Approximate values from a learned model for materials that may not exist (not calculations).

1. Fm-3m Ni(100) on Pnma BaI2(100): ML-r2SCAN+rVV10 with HSE06 band edges (remark: this method failed a lab check) n-type barrier height 1.44 eV
2. P42/mnm TaO2(110) on R-3m RbNdO2(0001): ML-r2SCAN+rVV10 with HSE06 band edges (remark: this method failed a lab check; 4f levels left out) n-type barrier height 4.23 eV
3. PtSn2 (110) [Fm-3m]/Bi2Te3 (0001) [R-3m]: ML-r2SCAN+rVV10 with HSE06 band edges (remark: this method failed a lab check) n-type barrier height -0.71 eV
4. MnAs (10-10) [P6_3/mmc]/Cu2ZnSnS4 (100) [I-4]: ML-r2SCAN+rVV10 with HSE06 band edges (remark: this method failed a lab check) n-type barrier height 0.53 eV
5. ZrTe2 (0001) [P-3m1]/Cu2O (111) [Pn-3m]: ML-r2SCAN+rVV10 with HSE06 band edges (remark: this method failed a lab check) n-type barrier height 1.15 eV
6. Ac (110) [Fm-3m]/LiCl (100) [Fm-3m], fit 2: ML-r2SCAN+rVV10 with HSE06 band edges (remark: this method failed a lab check) n-type barrier height 2.25 eV
7. Nb3B2 (100) [P4/mbm]/NaCl (100) [Fm-3m]: ML-r2SCAN+rVV10 with HSE06 band edges (remark: this method failed a lab check) n-type barrier height 1.45 eV
8. P63/mmc PtSn(10-11) on Pnma Sn2S3(101), fit 2: ML-r2SCAN+rVV10 with HSE06 band edges (remark: this method failed a lab check) n-type barrier height 0.52 eV
9. TiC (100) [Fm-3m]/La2O2S (0001) [P-3m1]: ML-r2SCAN+rVV10 with HSE06 band edges (remark: this method failed a lab check) n-type barrier height 1.87 eV
10. Nb3B4 (001) [Immm]/CuInTe2 (110) [I-42d], fit 2: ML-r2SCAN+rVV10 with HSE06 band edges (remark: this method failed a lab check) n-type barrier height 0.34 eV
11. VNi3 (001) [I4/mmm]/Ba2Bi2O5 (10-1) [P2_1/c]: ML-r2SCAN+rVV10 with HSE06 band edges (remark: this method failed a lab check) n-type barrier height 0.24 eV
12. ScS (100) [Fm-3m]/GaN (110) [F-43m]: ML-r2SCAN+rVV10 with HSE06 band edges (remark: this method failed a lab check) n-type barrier height 0.62 eV
13. Ti2AlC (0001) [P6_3/mmc]/AlF3 (0001) [R-3c]: ML-r2SCAN+rVV10 with HSE06 band edges (remark: this method failed a lab check) n-type barrier height 2.77 eV
14. TaN (100) [Fm-3m]/InSb (110) [F-43m]: ML-r2SCAN+rVV10 with HSE06 band edges (remark: this method failed a lab check) n-type barrier height -0.01 eV
15. Pbam Ti9Se2(010) on Fm-3m LiF(100): ML-r2SCAN+rVV10 with HSE06 band edges (remark: this method failed a lab check) n-type barrier height 4.71 eV
16. P63/mmc Ti(10-10) on I-42d CuBS2(101): ML-r2SCAN+rVV10 with HSE06 band edges (remark: this method failed a lab check) n-type barrier height 1.29 eV
17. Ta2N (0001) [P-31m]/RbMnF3 (110) [Pm-3m]: ML-r2SCAN+rVV10 with HSE06 band edges (remark: this method failed a lab check) n-type barrier height 2.47 eV
18. I41/amd Sn(110) on Pna21 BiInO3(010): ML-r2SCAN+rVV10 with HSE06 band edges (remark: this method failed a lab check) n-type barrier height 1.41 eV
19. P63/mmc Mg(0001) on P63/m AcCl3(10-10): ML-r2SCAN+rVV10 with HSE06 band edges (remark: this method failed a lab check) n-type barrier height 1.42 eV
20. Pm-3m BaMoO3(100) on P21/c HfO2(111): ML-r2SCAN+rVV10 with HSE06 band edges (remark: this method failed a lab check) n-type barrier height 1.54 eV
21. Mo (100) [Im-3m]/HfZrO4 (001) [P-1] [baddeleyite (001)]: ML-r2SCAN+rVV10 with HSE06 band edges (remark: this method failed a lab check) n-type barrier height 1.29 eV
22. MgPd (100) [Pm-3m]/AlP (100) [F-43m]: ML-r2SCAN+rVV10 with HSE06 band edges (remark: this method failed a lab check) n-type barrier height 0.80 eV
23. Os (10-10) [P6_3/mmc]/ZnF2 (101) [P4_2/mnm]: ML-r2SCAN+rVV10 with HSE06 band edges (remark: this method failed a lab check) n-type barrier height 2.11 eV
24. Co2Si (001) [Pnma]/SnO2 (100) [P4_2/mnm]: ML-r2SCAN+rVV10 with HSE06 band edges (remark: this method failed a lab check) n-type barrier height -0.32 eV
25. C2/m CuAl(11-2) on Fddd Sc2Te3(001): ML-r2SCAN+rVV10 with HSE06 band edges (remark: this method failed a lab check) n-type barrier height 0.16 eV
26. ScAl3 (111) [Pm-3m]/Ag3PS4 (010) [Pmn2_1]: ML-r2SCAN+rVV10 with HSE06 band edges (remark: this method failed a lab check) n-type barrier height 1.06 eV
27. TaS2 (0001) [P6_3/mmc]/SiO2 (101) [I-42d]: ML-r2SCAN+rVV10 with HSE06 band edges (remark: this method failed a lab check) n-type barrier height 2.92 eV
28. P63/mcm Ti5Si3(10-10) on P4/mmm K2PtCl4(111): ML-r2SCAN+rVV10 with HSE06 band edges (remark: this method failed a lab check) n-type barrier height 0.52 eV
29. Yb (110) [Fm-3m]/RuSi (110) [P2_13]: ML-r2SCAN+rVV10 with HSE06 band edges (remark: this method failed a lab check) n-type barrier height 0.49 eV
30. I4/mcm W2B(101) on Pbcn Rh2S3(010): ML-r2SCAN+rVV10 with HSE06 band edges (remark: this method failed a lab check) n-type barrier height 0.46 eV
31. V2AlC (0001) [P6_3/mmc]/GaSb (110) [F-43m]: ML-r2SCAN+rVV10 with HSE06 band edges (remark: this method failed a lab check) n-type barrier height 0.30 eV
32. Pm-3n Mo3Ga(100) on I-43d Bi4Ge3O12(100): ML-r2SCAN+rVV10 with HSE06 band edges (remark: this method failed a lab check) n-type barrier height 1.84 eV